Estimates for ideal, clean interfaces

Calculations on barium zincate (101̄0)/CuRhO₂(101̄4) with ML-r2SCAN+rVV10 yield a work of separation of 1.74 J/m².
With ML-r2SCAN+rVV10, we obtain for titanium trialuminide (001)/Ba₄Sb₂O(001) (remark: this method failed a lab check: work of separation) a work of separation of 1.22 J/m².